Rough figures, taken from calculations and perturbed at random.

The value we adopt for the approximate r²SCAN with HSE06 band edges electron barrier height of Cd on top of 6H-SiC (0001) (remark: this method failed its lab check) is about 0.87 eV.
Checked the approximate r²SCAN with HSE06 band edges electron barrier height for Be on AlN(10-10) (remark: this method failed its lab check) and got 2.64 eV.
We report the approximate r²SCAN+rVV10 with HSE06 band edges electron barrier height for hexagonal BaAg5 (11-21) deposited on triclinic HfZrO4 (001) [baddeleyite (001)] (remark: this method failed a lab check: a barrier's change between two metals on one substrate) as about 0.94 eV.
Using approximate r²SCAN with HSE06 band edges, we find that the electron barrier height for Co on top of InAlP2 (001) (remark: this method failed a lab check: a barrier's change between two contacts on one III–V crystal; this method failed a lab check: a barrier's change between two nitrides or other such compounds on Si or Ge) is about 1.16 eV.
At the approximate r²SCAN+rVV10 with HSE06 band edges level, the electron barrier height for Pmmn Cu3Sn(021) on R-3m Bi2Te3(0001) (remark: this method failed a lab check: a barrier's change between two metals on one substrate) is -0.27 eV.
